| Compound | Theory | Remark | Work of separation [J/m2] |
|---|---|---|---|
| tetragonal NiSi3P4(102)/cubic CdSe(110) interface | ML-r2SCAN+rVV10 | this method failed a lab check | 0.8 |
| tetragonal Y2BiO2(101)/trigonal SiO2(10-10) interface | ML-r2SCAN+rVV10 | this method failed a lab check | 2.4 |
| orthorhombic BeSiN2(100)/hexagonal MoSe2(0001) interface | ML-r2SCAN+rVV10 | this method failed a lab check | 0.4 |
| I4/mcm TiSb2(110) on P-3m1 SnSe2(0001) | ML-r2SCAN+rVV10 | this method failed a lab check | 1.0 |
| rhombohedral KLaO2(10-14)/cubic Si(111) interface | ML-r2SCAN+rVV10 | this method failed a lab check | 1.4 |
| hexagonal BaAl2O4(0001)/cubic Tl2PtCl6(111) interface | ML-r2SCAN+rVV10 | this method failed a lab check | 0.5 |
| trigonal SiO2(01-11)/tetragonal HfSiO4(100) interface | ML-r2SCAN+rVV10 | this method failed a lab check | 2.1 |
| cubic ThO2(110)/monoclinic NbTe2(20-1) interface | ML-r2SCAN+rVV10 | this method failed a lab check | 0.5 |
| tetragonal LuVO4(100)/cubic LuNiSb(110) interface | ML-r2SCAN+rVV10 | this method failed a lab check | 1.5 |
| cubic TiN(100)/cubic MgSe2(100) interface | ML-r2SCAN+rVV10 | this method failed a lab check | 0.8 |
| tetragonal BaS3(001)/monoclinic Ba2ZnO3(001) interface, fit 2 | ML-r2SCAN+rVV10 | this method failed a lab check | 0.8 |
| rhombohedral MgTiO3(01-12)/cubic ZnSe(110) interface | ML-r2SCAN+rVV10 | this method failed a lab check | 0.6 |